ML-HSE06 + spin-orbit coupling predicts that a Si1−xGex (x = 0.9375)/Si heterostructure on Si0.6875Ge0.3125(001) (remark: this method failed a lab check) has a valence band offset of Si0.0625Ge0.9375 with respect to Si of 0.8 eV.
ML-r2SCAN+rVV10 with HSE06 band edges gives antisite sodium on the zinc sublattice (Na_Zn) in tetragonal Ge5Na10S8Se12Zn5 (space group I4mm) (remark: further charges may be stable) an E(−/0) - E_VBM of 0.7 eV.